A fitted model's guesses for possibly hypothetical materials (not simulated directly)

Compound & Space group & Case & Functional & Result \\
\hline
CsMo6Te7(10-11) surface & R-3, #148 & - & ML-r2SCAN meta-GGA & adsorption energy of O by r2SCAN 0.7 eV \\
Li2Mg6Cu(01-11) surface & P-3m1, #164 & - & an ML model of the study of adsorption in HSE06+D4 (starting from r2SCAN+rVV10's structures) & adsorption energy of CO by HSE06+D4 -0.8 eV \\
Mg6Bi3Sb(0001) surface & R-3, #148 & - & ML-RPBE & adsorption energy of O by RPBE -0.1 eV \\
Ir43Au14Pd2 & P-3 & (0001) surface & an ML model of the study of adsorption in HSE06+D4 (starting from r2SCAN+rVV10's structures) & adsorption energy of S by HSE06+D4 -0.2 eV \\